FeTi2AsO8 (space group Cmmm, no. 65) was studied in ML-r²SCAN+U, where its modulus of rigidity equals 118 GPa.

Within ML-r²SCAN+rVV10 with HSE06 band edges, a PdCu3(100) [Pm-3m]/HgF2(101) [P42/mnm] Schottky contact (remark: this method failed a lab check) is found to have a Schottky barrier height for electrons of 0.0 eV.

Se0.6As0.27Si0.13 glass was studied in ML-HSE06 (remark: a learned potential made the glass), where its estimated bandgap energy with band tails omitted equals 2.5 eV.

Within ML-r²SCAN with HSE06's shift, Se0.52Ga0.33As0.15 glass (remark: a learned potential made the glass; this method failed a lab check) is found to have an estimated optical band gap (Tauc) of 1.6 eV.

Li5AgS3 (space group C2/c, no. 15) (temperature: 300) was studied in ML-r2SCAN, where its mean κ_lat at room temperature with no phonon–isotope scattering (r2SCAN phonon BTE) equals 1.4 W/mK.

The (001) surface of Al11Cr12Sn5 (space group Pmmn) was studied in ML-BEEF-vdW, on RPBE's structures, where its E_ads(H) from BEEF-vdW equals -0.1 eV.

Within ML-r2SCAN, LiSbS2 (space group P3m1, no. 156) is found to have an εs of 57.

A dilute solid solution of ruthenium in hafnium (Hf) (space group P63/mmc, no. 194) was studied in ML-r2SCAN, where its solution enthalpy referenced to the pure solute element equals 0.5 eV.